Estimated by a model fitted to DFT

Crystal	Theory	Remark	Work of separation [J/m2]
P-3m1 Co2AlSi2(11-20) grown on P41212 Ti5Si4(101)	ML-r2SCAN+rVV10	-	3.25
Nb2C(01−12) (anti-CdI2 type)/In(101) interface	ML-r2SCAN+rVV10	this method has passed no lab check, and failed one on pairs that react	2.62
R-3m B6P(01-12) grown on Pnma CuSbS2(001)	ML-r2SCAN+rVV10	-	1.93
P4/mbm YB4(110) grown on P6/mmm MgB2(0001)	ML-r2SCAN+rVV10	-	3.74
P3121 GaAsO4(0001) grown on R-3c AlF3(0001)	ML-r2SCAN+rVV10	-	1.18
P-6m2 LiPd(10-10) grown on P63/mmc TiSe(10-10)	ML-r2SCAN+rVV10	-	1.81
Pm-3m ScRh3(100) grown on Pnnm NiSb2(010)	ML-r2SCAN+rVV10	-	2.96
R-3c Zr3O(10-11) grown on Pnnm CuSe2(010)	ML-r2SCAN+rVV10	-	4.33
I-4 ZnGa2S4(100) grown on P63mc GaN(11-20)	ML-r2SCAN+rVV10	-	0.76
Cmc21 MoP2(010) on P-1 HfZrO4(001) [baddeleyite (001)]	ML-r2SCAN+rVV10	this method failed a lab check: work of separation	0.9
P6/mmm TiB2(10-12) grown on P63/mmc Ti(10-11)	ML-r2SCAN+rVV10	-	5.66
I41md TaAs(001) grown on R-3m RbLaO2(10-14)	ML-r2SCAN+rVV10	this method failed a lab check: work of separation	1.26
P63/mmc WB2(0001) grown on R-3m Ti5Al2C3(0001)	ML-r2SCAN+rVV10	-	7.04
Fddd TiSi2(001) on R-3m BaGeF6(11-20)	ML-r2SCAN+rVV10	this method failed a lab check: work of separation	0.67
P42/nmc HgI2(001) grown on Fm-3m CaTe(100)	ML-r2SCAN+rVV10	-	0.36
Fm-3m YH2(111) grown on Fm-3m ZrO2(111)	ML-r2SCAN+rVV10	this method failed a lab check: work of separation	1.95